Estimates from a network trained on simulations for materials that may not exist (not simulated directly)

formula & space group & functional & hole effective mass [m₀] \\
\hline
AgZnF$_5$ & P$\bar{1}$ & ML-r2SCAN & 1.72 \\
C6H8CuN8O2S2 & C2/c & ML-r2SCAN+rVV10 & 12.4 \\